| formula | space group | system | theory | remark | result |
|---|---|---|---|---|---|
| amorphous 27.2La2O3-52.9HfO2-19.9Al2O3 (mol%) | - | - | ML-r2SCAN+rVV10 | a learned potential made the glass | modulus of elasticity 109 GPa |
| La2MnAgN | P4/mmm | (201) surface | ML-r2SCAN+rVV10 | - | E_surf 1.3 J/m² |